Surrogate-model predictions

When the Zr_Sc-Nb_Sc associate in cubic scandium oxide (space group Ia-3) is calculated with estimated HSE06 (remark: shallow levels aren't counted), the E(2+/+) - E_VBM is 3.95 eV.